TiO2 [Pbcn], (110) surface by ML-r²SCAN+U -> VBM depth below vacuum 7.8 eV
CsK(ClO4)2 [R-3m], (01-18) surface by ML-DFT-r2SCAN -> VBM depth below vacuum 7.6 eV
orthorhombic LiZnVO₄ (lithium zinc vanadate) [Cmcm], (010) face by ML-DFT (LDA) -> VBM depth below vacuum 7.9 eV
monoclinic LiZn(SO₄)F (lithium zinc fluorosulfate) [C2/c], (201̄) face by ML-r²SCAN+U -> VBM depth below vacuum 7.9 eV